Rough figures, taken from calculations and perturbed at random

4H-CSi, substitutional As on the Si site complexed with a C interstitial by approximate HSE06 hybrid DFT → complex binding energy (As(Si)⁺ + Cᵢ²⁺ → (As(Si)-Cᵢ)³⁺, positive if bound) -0.77 eV
α-Al₂O₃, substitutional Cl on the O site complexed with substitutional Mg on the Al site by approximate HSE06 hybrid DFT → complex binding energy (EF at the VBM, positive if bound) 0.68 eV